K2Si3O7 (Pnma) was studied in ML-r2SCAN meta-GGA, where its κ_L (avg., isotopically pure, 300 K, r2SCAN-BTE) equals 1.5 W m-1 K-1.
Ca3Sn2H14 (P-4m2) (at 300 K) was studied in ML-r2SCAN meta-GGA, where its κ_lat without phonon-isotope scattering equals 2.4 W m-1 K-1.
ordered Sr0.75Ca0.25O (Cmmm, no. 65) (300 K) was studied in ML-r2SCAN meta-GGA, where its κ_lat without phonon-isotope scattering equals 7 W m-1 K-1.
Ca3Sc4O9 (R3, no. 146) was studied in ML-r2SCAN meta-GGA, where its κ_L (avg., isotopically pure, 300 K, r2SCAN-BTE) equals 4 W m-1 K-1.
Lu3Y(WO6)(BO3)2 (R3) (temperature: 300) was studied in ML-r2SCAN meta-GGA, where its κ_L (avg., isotopically pure, 300 K, r2SCAN-BTE) equals 3.0 W m-1 K-1.
Within ML-r2SCAN meta-GGA, Cs2YBiTe (P1, no. 1) (300 K) is found to have a κ_lat without phonon-isotope scattering of 0.4 W m-1 K-1.
CaCr2S4 (Fddd, no. 70) (300 K) was studied in ML-r2SCAN meta-GGA, where its κ_lat without phonon-isotope scattering equals 6 W m-1 K-1.
Within ML-r2SCAN meta-GGA, CaGa4O7 (Pnma, no. 62) is found to have a κ_L (avg., isotopically pure, 300 K, r2SCAN-BTE) of 2.5 W m-1 K-1.
Cs8Mn6Fe2CuO19 (Cc, no. 9) (300 K) was studied in ML-r²SCAN+U, where its κ_lat without phonon-isotope scattering equals 0.8 W m-1 K-1.
Within ML-r²SCAN+rVV10, RaGe2Te3Se2 (Fd-3m) (at 300 K) is found to have a κ_lat without phonon-isotope scattering of 0.3 W m-1 K-1.
Within ML-r2SCAN meta-GGA, Ba2Ge (Fm-3m, no. 225) (temperature: 300) is found to have a κ_L (avg., isotopically pure, 300 K, r2SCAN-BTE) of 2.3 W m-1 K-1.
Y2Pt2O7 (P2_1, no. 4) (300 K) was studied in ML-r2SCAN meta-GGA, where its κ_lat without phonon-isotope scattering equals 11 W m-1 K-1.
Within ML-r²SCAN+U, PdAs2O4 (P4_2/m, no. 84) (300 K) is found to have a κ_lat without phonon-isotope scattering of 6 W m-1 K-1.
Within ML-r2SCAN meta-GGA, Th3P4 (I-43d) (temperature: 300) is found to have a κ_L (avg., isotopically pure, 300 K, r2SCAN-BTE) of 5 W m-1 K-1.
Within ML-r²SCAN+rVV10, Rb3SbSe4 (Pnma, no. 62) (300 K) is found to have a κ_lat without phonon-isotope scattering of 0.31 W m-1 K-1.
MnIn31As31Te (R3m) (temperature: 300) was studied in ML-r²SCAN+rVV10, where its κ_L (avg., isotopically pure, 300 K, r2SCAN-BTE) equals 12 W m-1 K-1.
ordered Mg0.75Cd0.25Se (Pmn2_1, no. 31) (temperature: 300) was studied in ML-r²SCAN+rVV10, where its κ_L (avg., isotopically pure, 300 K, r2SCAN-BTE) equals 7 W m-1 K-1.
Au2Ti2O7 (P-1, no. 2) was studied in ML-r2SCAN meta-GGA, where its κ_L (avg., isotopically pure, 300 K, r2SCAN-BTE) equals 6 W m-1 K-1.
YbRuO4Br (P-1, no. 2) (300 K) was studied in ML-r2SCAN meta-GGA, where its κ_lat without phonon-isotope scattering equals 1.9 W m-1 K-1.
Within ML-r²SCAN+rVV10, Cu3TiTe3I (R3m, no. 160) (temperature: 300) is found to have a κ_L (avg., isotopically pure, 300 K, r2SCAN-BTE) of 3.0 W m-1 K-1.
hafnium oxysulfide (P4/nmm, no. 129) was studied in ML-r²SCAN+rVV10, where its κ_L (avg., isotopically pure, 300 K, r2SCAN-BTE) equals 15 W m-1 K-1.
scandium oxysulfide (P6_3/mmc, no. 194) was studied in ML-r²SCAN+rVV10, where its κ_L (avg., isotopically pure, 300 K, r2SCAN-BTE) equals 17 W m-1 K-1.
RbNa2AuO2 (Pnnm) (at 300 K) was studied in ML-r2SCAN meta-GGA, where its κ_lat without phonon-isotope scattering equals 1.7 W m-1 K-1.
lanthanum oxychloride (P4/nmm, no. 129) (300 K) was studied in ML-r2SCAN meta-GGA, where its κ_lat without phonon-isotope scattering equals 6 W m-1 K-1.
Ca5Sb2O2 (P4/mmm, no. 123) (300 K) was studied in ML-r²SCAN+rVV10, where its κ_lat without phonon-isotope scattering equals 4 W m-1 K-1.
Within ML-r²SCAN+rVV10, ZnGeTe2 (P2_1/m, no. 11) is found to have a κ_L (avg., isotopically pure, 300 K, r2SCAN-BTE) of 1.8 W m-1 K-1.
Cu2WTe4 (P-42m) (temperature: 300) was studied in ML-r2SCAN meta-GGA, where its κ_L (avg., isotopically pure, 300 K, r2SCAN-BTE) equals 3.1 W m-1 K-1.
Mg8ScAl7P8O8 (Pca2_1, no. 29) (300 K) was studied in ML-r2SCAN meta-GGA, where its κ_lat without phonon-isotope scattering equals 7 W m-1 K-1.
Within ML-r2SCAN meta-GGA, Na2BiSbSe4 (P2_1/m, no. 11) (300 K) is found to have a κ_lat without phonon-isotope scattering of 1.0 W m-1 K-1.
Within ML-r2SCAN meta-GGA, NaGe3BO8 (P-1, no. 2) (300 K) is found to have a κ_lat without phonon-isotope scattering of 2.5 W m-1 K-1.
LaLu2ScTe6 (Cmc2_1, no. 36) (temperature: 300) was studied in ML-r2SCAN meta-GGA, where its κ_L (avg., isotopically pure, 300 K, r2SCAN-BTE) equals 1.2 W m-1 K-1.
HgZrO3 (Pnma) was studied in ML-r2SCAN meta-GGA, where its κ_L (avg., isotopically pure, 300 K, r2SCAN-BTE) equals 2.6 W m-1 K-1.